{"compound": "SrSc2Zn8GaSn", "space_group": "P-4m2, No. 115", "method": "ML-GGA-PBEsol", "shear modulus [GPa]": 40.5}